* monoclinic Sn2Sb2Se6 (P21/c, no. 14), V_Se, in the growth regime where the defect forms most readily: ML-r2SCAN+rVV10 with HSE06 band edges (remark: further charges may be stable) defect formation energy with E_F halfway between the VBM and CBM 0.82 eV
* monoclinic Ca2PdSn (P21/m, no. 11), (10-1) slab: ML-DFT-r2SCAN meta-GGA (r2SCAN) adsorption energy for *H -0.43 eV